| compound | symmetry | system | theory | result |
|---|---|---|---|---|
| Cs4Ta2S11 | #29 | - | ML-r2SCAN+rVV10 | estimated minimum vertical band gap in the presence of SOC 2.02 eV |
| Rb4BeP2 | #166 | at T = 300 K | ML-r2SCAN+rVV10 | median relaxation time τ of the heat carriers 8.3 ps |